# Machine-learning estimates for known or invented materials

C22Br22Cl2S2 (P-1, No. 2) by ML-r2SCAN+rVV10 shifted to the HSE06 gap => optical absorption edge at 1 μm⁻¹ (direct transitions only) 4.0 eV
HoFePb2O7 (Fd-3m, No. 227) by ML-r2SCAN shifted to the HSE06 gap => optical absorption edge at 1 μm⁻¹ (direct transitions only) 2.6 eV
GaCoV2O6 (R3) by ML-r2SCAN+U shifted to the HSE06 gap => optical absorption edge at 1 μm⁻¹ (direct transitions only) 2.5 eV
Tc6H9BO4 (P212121, No. 19) by ML-r2SCAN+rVV10 shifted to the HSE06 gap => optical absorption edge at 1 μm⁻¹ (direct transitions only) 2.0 eV